Estimated by a model fitted to DFT

crystal  method  remark  interfacial work of separation [J/m^2]
rhombohedral LaAlO3(11-20)/cubic RbCaF3(110)  ML-r2SCAN+rVV10  -  1.31
orthorhombic InS(100)/cubic PbTiO3(100)  ML-r2SCAN+rVV10  -  0.64
Cmcm HfGe2(010) on Pm-3m LaPd3(100)  ML-r2SCAN+rVV10  -  3.2
rhombohedral Sb(0001)/rhombohedral RbHoO2(10-14)  ML-r2SCAN+rVV10  this method failed a lab check: work of separation  0.34
P-6m2 NbN(10-12) on P21/m HfTe3(001)  ML-r2SCAN+rVV10  -  1.95
P6/mmm MgB2(10-11) on Im-3m Mo(100)  ML-r2SCAN+rVV10  -  4.04
P4/mmm MnIr(112) on I41md NbAs(103)  ML-r2SCAN+rVV10  -  2.99
tetragonal Ni2B(110)/scheelite-type ZrGeO4(001)  ML-r2SCAN+rVV10  this method failed a lab check: work of separation  1.51
tetragonal Mo2B(001)/rhombohedral LaAlO3(01-12)  ML-r2SCAN+rVV10  this method failed a lab check: work of separation  2.06
Pm-3m Fe4N(111) on Fm-3m YB12(111)  ML-r2SCAN+rVV10  -  6.23
tetragonal Sn(100)/L-Mg2NF(101)  ML-r2SCAN+rVV10  this method failed a lab check: work of separation  0.68
monoclinic Te2O5(001)/orthorhombic BaSiO3(001)  ML-r2SCAN+rVV10  -  0.92
tetragonal FePd(101)/TaN(10-10) [P-6m2]  ML-r2SCAN+rVV10  -  2.2
C2/m TaSb2(001) on Pnnm CuSe2(001)  ML-r2SCAN+rVV10  -  2.76
cubic YPt3(110)/B2 YAg(110)  ML-r2SCAN+rVV10  -  4.21
I-4 ZnGa2Se4(100) on P2/c ZnWO4(010)  ML-r2SCAN+rVV10  -  0.22
hexagonal Tm(10-11)/orthorhombic RuB2(110)  ML-r2SCAN+rVV10  -  4.2
1T-PtTe2(0001)/tetragonal HfH2(101)  ML-r2SCAN+rVV10  -  1.03
P63mc GaN(10-10) on Pmn21 Cu2HgSiS4(110)  ML-r2SCAN+rVV10  -  0.8
Pm-3m TiRu(100) on R-3m Sb(0001)  ML-r2SCAN+rVV10  -  2.64
orthorhombic BiVO4(010)/orthorhombic YAlO3(100)  ML-r2SCAN+rVV10  -  1.34
C49 ZrSi2(001)/cubic Laves phase HfMo2(110)  ML-r2SCAN+rVV10  -  4.32
rutile IrO2(110)/cubic YP(100)  ML-r2SCAN+rVV10  -  2.02
fluorite-type DyH2(111)/fcc Au(110)  ML-r2SCAN+rVV10  -  2.46